Estimates for ideal, clean interfaces

- RhSi(111) covered by ScNi$_2$(100): ML-estimated r²SCAN+rVV10 separation work 4.22 J/m²
- NaCl(100) covered by Ba$_3$P$_4$(010): ML-estimated r²SCAN+rVV10 separation work 0.29 J/m²
- SrZn$_2$P$_2$(0001) covered by AgCuS(001): ML-estimated r²SCAN+rVV10 separation work 1.21 J/m²
- YSi(111) covered by Tm(0001): ML-estimated r²SCAN+rVV10 separation work 2.31 J/m²
- Fm-3m Al(100) on P63/mmc InSe(0001): ML-estimated r²SCAN+rVV10 (remark: this method failed a lab check: work of separation) separation work 0.27 J/m²
- P63/mmc Ru(10-10) on Pnma Ni2Ge(001): ML-estimated r²SCAN+rVV10 separation work 4.33 J/m²
- Ni$_3$Se$_2$(11$\bar{2}$0) covered by Hf(10$\bar{1}$1): ML-estimated r²SCAN+rVV10 separation work 4.29 J/m²
- wurtzite CuI(10$\bar{1}$0) covered by HfS$_2$(0001): ML-estimated r²SCAN+rVV10 separation work 0.17 J/m²